{"formula": "Bi2O3", "sg": "P-421c", "case": "neutral Bi vacancy, Bi-rich", "xc": "ML-r²SCAN", "formation energy [eV]": 5.2}
{"formula": "Cu₄CdSrGe₂O₈", "sg": "P2/c", "xc": "ML-HSE06", "predicted band gap Eg [eV]": 2.2}
{"formula": "TcSn₂O₄", "sg": "P4₂/mbc", "case": "neutral Sn vacancy, under tin-rich conditions", "xc": "ML-r²SCAN", "formation energy [eV]": 2.3}
{"formula": "barium dichromate", "sg": "P-1", "case": "(2-12) face, from the bulk band edges", "xc": "ML-HSE06", "VBM depth below vacuum [eV]": 9.0}